Estimated by a model fitted to DFT

Within ML-predicted r2SCAN+rVV10, Pnma BaBr2(100) on R3m GeTe(11-20) is found to have a work of separation per unit area of 0.31 J/m2.
Within ML-predicted r2SCAN+rVV10, tetragonal TiH$_2$(101) grown on tetragonal Fe$_2$B(211) is found to have a work of separation per unit area of 3.33 J/m2.
fcc Al(110) grown on cubic ZrO$_2$(110) was studied in ML-predicted r2SCAN+rVV10 (remark: this method failed a lab check: work of separation), where its work of separation per unit area equals 1.41 J/m2.
cubic AlAs(110) grown on cubic AlP(110) was studied in ML-predicted r2SCAN+rVV10, where its work of separation per unit area equals 2.16 J/m2.